Estimates for ideal, clean interfaces

orthorhombic HfTe5(021)/hexagonal WB2(0001) by surrogate r²SCAN+rVV10 => work of separation 2.3 J/m²
L12 HfIr3(100)/bcc Mo(100) by surrogate r²SCAN+rVV10 => work of separation 5.8 J/m²
cubic LaZn(110)/monoclinic SrBi2O4(100) by surrogate r²SCAN+rVV10 (remark: this method failed a lab check: work of separation) => work of separation 1.4 J/m²
Si-ended RuSi(111)/Ca(001) interface by surrogate r²SCAN+rVV10 (remark: this method has passed no lab check, and failed one on pairs that react) => work of separation 2.9 J/m²
cubic Ca(111)/cubic ScAl3(110) by surrogate r²SCAN+rVV10 => work of separation 1.6 J/m²
R-3m Bi(01-12) on Pm-3m SrHg(110) by surrogate r²SCAN+rVV10 => work of separation 1.2 J/m²
hexagonal GaN(10-10)/orthorhombic Al4CO4(110) by surrogate r²SCAN+rVV10 => work of separation 1.5 J/m²
cubic Yb(110)/hexagonal LaZn5(0001) by surrogate r²SCAN+rVV10 => work of separation 2 J/m²
P6/mmm LaGa2(10-11) on Pm-3m CsCl(110) by surrogate r²SCAN+rVV10 (remark: this method failed a lab check: work of separation) => work of separation 0.6 J/m²
P-6m2 WN(10-10) on P63mc CdSe(11-20) by surrogate r²SCAN+rVV10 (remark: this method failed a lab check: work of separation) => work of separation 0.4 J/m²
β-W(110)/C15 YNi2(110) by surrogate r²SCAN+rVV10 => work of separation 5 J/m²
LiYF4(101)/Pd(001) interface by surrogate r²SCAN+rVV10 (remark: this method failed a lab check: a work of adhesion's change between two substrates) => work of separation 0.5 J/m²